{"compound": "K₈RuMo₇O₂₄", "space_group": "Fd3̄m", "method": "ML-r²SCAN", "estimated Eg [eV]": 0.00}
{"compound": "ordered TlIn₀.₅Al₀.₅P₂(100)", "space_group": "I4̄", "method": "ML-r²SCAN+rVV10", "valence band maximum below the vacuum level [eV]": 5.28}
{"compound": "Sr₃Sc₃Ni₇Ir₃", "space_group": "P3m1", "method": "ML-r²SCAN+rVV10", "G-modulus [GPa]": 35.6}
{"compound": "crystalline MoNb on top of HfO₂", "method": "ML-r²SCAN", "remark": "a learned potential made the glass", "unrelaxed work of separation [J m-2]": 2.57}